Machine-learning estimates, not calculations

| formula | symmetry | system | method | result |
|---|---|---|---|---|
| monoclinic hafnium(IV) oxide | P21/c | nearest-neighbor Si_Hf–Li_i pair | estimated HSE06 | binding energy (neutral defects, > 0 is attractive) 1.8 eV |
| wurtzite GaN | P63mc | Mg on Ga's site next to Na on Ga's site | ML-estimated HSE06 | binding energy (p-type limit, E_F = E_v, > 0 is attractive) 0.82 eV |
| 4H-carborundum | P63mc | nearest-neighbor Cl_Si–F_C pair | ML-predicted HSE06 | binding energy ((Cl_Si-F_C)• formed from Cl_Si× + F_C•, > 0 is attractive) 3.1 eV |